Approximate values: calculated results with some random noise added.

The predicted (2+/+) defect level below the bottom of the conduction band for the complex formed by a lanthanum dopant on a zirconium site and a scandium dopant on a hafnium site (LaZr–ScHf) in ordered Hf₀.₅Zr₀.₅O₂ (Pc, atomically ordered alloy) (remark: the host may rearrange around La_Zr–Sc_Hf(+2); the host may rearrange around La_Zr–Sc_Hf(+1)), using approximate HSE06, is about 4.99 eV.
The approximate r²SCAN+rVV10 functional places the work per unit area to rigidly separate the interface for the CoSi₂(111)–1L MoSi₂N₄ interface at 0.1 J m⁻².
With exchange and correlation described by approximate r²SCAN+rVV10 with HSE06 band edges, the VBM of the film relative to the substrate for the cubic LaAlO₃(110)/monoclinic Nb₂O₅(100) heterointerface is 0.0 eV.
Approximate HSE06 (2+/+) defect level above the top of the valence band for the complex formed by an aluminum dopant on a silicon site and a nitrogen dopant on an oxygen site (AlSi–NO) in alpha-quartz silicon dioxide (P3₂21) (remark: the host may rearrange around Al_Si–N_O(+2)): about 0.7 eV.
